Surrogate-model predictions for known or invented materials (not simulated directly)

1. ordered ZnGe$_{0.5}$Si$_{0.5}$As$_2$ in I$\bar{4}$, No. 82, 300 K: ML-r²SCAN+rVV10 percentage of κ$_{lat}$ carried by phonon coherences 0.5
2. ordered Mg$_{0.5}$Hg$_{3.5}$BeS$_5$ in Cm, No. 8: ML-HSE estimated smallest direct band-gap energy E$_g$,dir 1.30 eV